About these data: all values are estimated by a machine-learned model of the named method and are neither calculated nor measured. Some random noise has been added.

For Sb(0001) bonded to W2B(101) (CuAl2 structure) with F at 2.00 monolayer coverage in between (remark: this method has passed no lab check, and failed one on pairs that react), the work of adhesion (energy per area to part the interface into relaxed surfaces, leaving the impurity where the energy is lower) expected from ML-r2SCAN+rVV10 is 0.5 J/m².
Applied to interstitial Ru and Br at a site normally held by O in adjacent positions in the polar orthorhombic HfO2 lattice, ML-HSE06 gives the neutral complex binding energy as -0.8 eV.
For a system consisting of a pair of adjacent defects in SiGe, ordered as zinc blende (the real alloy is random) comprising Mn substituting for Ge and an extra Nb atom between lattice sites, the ML-HSE06 pair binding strength (energy by which the neutral pair lies below its separate neutral constituents) is 2.4 eV.
At the ML-r2SCAN level, the relaxed adhesion energy (work per area to split the interface, minimized over which surface keeps the impurity) for the Pd(001)/CrB-type VB(101) junction incorporating Cl impurities at 1.0e15 cm⁻² (remark: not checked against measurements) is 0.4 J/m².
If ML-r2SCAN is used for a substitutional Sn atom at the Hf5Ge3/Si(111) interface (remark: an idealized interface), the resulting interface segregation energy is -0.76 eV.
The ML-r2SCAN number for the impurity-modified work of separation of a film of Mo(110) on Ru-ended caesium chloride-type RuSi(111) with 6.8 atoms of O per square nanometre at the interface (remark: not checked against measurements) is 2.0 J/m2.
The ML-HSE06 number for the binding energy (separated minus paired, all defects neutral) of substitutional Na on the Zn site next to one Ta atom in an interstitial position in ZnTe (F-43m) is 2.2 eV.
Note on an interface between amorphous Al0.5Ca0.5O0.91N0.23 and Si3Ge(001) containing Ni at an interstitial site (remark: an idealized interface; a learned potential made the glass): best-site segregation energy (interface minus semiconductor interior) with ML-r2SCAN is 0.19 eV.
ML-HSE06 pair binding strength (energy by which the neutral pair lies below its separate neutral constituents) for SiGe, ordered as zinc blende (the real alloy is random) containing Cr at an interstitial site and an interstitial Zr atom as nearest neighbours: about 0.8 eV.
Within ML-HSE06, the trapping energy (energy released when the neutral cluster binds one more neutral interstitial) for Ge (Fd-3m) containing the Cu interstitial attached to a dopant-vacancy complex of composition Al3V comes to 2.07 eV.
If you need the pair stabilization energy (energy saved by combining two neutral defects into a neutral complex) for a single Al interstitial next to an extra Au atom between lattice sites in zinc-blende GaP, ML-HSE06 gives 1.6 eV.
This section concerns a pair of adjacent defects in BN (P63/mmc) comprising one Li atom in place of a host B atom and Be on the B sublattice, whose pair binding strength (energy by which the neutral pair lies below its separate neutral constituents) in ML-HSE06 is 0.18 eV.
ML-r2SCAN predicts the relaxed work of separation (impurity left on the energetically preferred surface) for Ag(111) on MoSi2(001) (molybdenum disilicide structure) with a sheet density of 7.6e14 O atoms per cm² where the two meet (remark: not checked against measurements) to be 0.2 J/m².
For AgMg(110) on α-MoB-type MoB(112) with an amount of C equivalent to 1/2 ML trapped beneath the film (remark: this method has passed no lab check, and failed one on pairs that react), ML-r2SCAN+rVV10 gives the relaxed separation work as about 2.20 J/m².
The predicted defect-pair binding energy (all species neutral, positive for attraction) for a defect pair in bixbyite In2O3 with the Ga-on-In substitution next to a single Pt atom replacing In, using ML-HSE06, is about -0.7 eV.
In this work, the relaxed adhesion energy (work per area to split the interface, minimized over which surface keeps the impurity) for the interface between RuAl(110) and WC-ended W2C(110) (ζ-Fe2N structure) containing a sheet density of 1.3e15 C atoms per cm² (remark: this method has passed no lab check, and failed one on pairs that react) at the ML-r2SCAN+rVV10 level is about 2.96 J/m2.
